an ML model of a dielectric-dependent hybrid with spin–orbit coupling predicts that BaSn0.5Ge0.5O3/LaScO3, coherently strained to (001)-oriented KTaO3 (remark: this method failed a lab check) has a hole barrier from the first layer into the second of -0.28 eV.

ML-r2SCAN meta-GGA gives PtTaIn2 intermetallic (Pmmn, No. 59) a formation energy of -0.31 eV/atom.

ML-DFT (PBEsol) gives Zr4P3N (Cmmm, No. 65) a resistivity at 300 K of 28.2 μΩ cm.

ML-r²SCAN+rVV10 gives Au3Bi5Sb (P31m) a plasma frequency of 5.74 eV.

ML-r2SCAN meta-GGA predicts that Mg3HfO5 (magnesium hafnium oxide) (P4/nnc, No. 126) (evaluated at temperature T = 300 K) has an isotopically pure lattice thermal conductivity of 6.2 W/(m K).

ML-r2SCAN meta-GGA predicts that Cs4Rb2TeO (P-3m1) has a mean linear thermal expansion at 300 K of 29.6 ppm/K.

ML-r²SCAN+rVV10 with HSE06 band edges gives the Pt3Sn(111)/ML SnSe junction (remark: this method failed a lab check) an electron barrier of 0.91 eV.

ML-r2SCAN meta-GGA predicts that the (11-1) surface of Co2V2O7 (P21/c) has an ionization potential of 6.63 eV.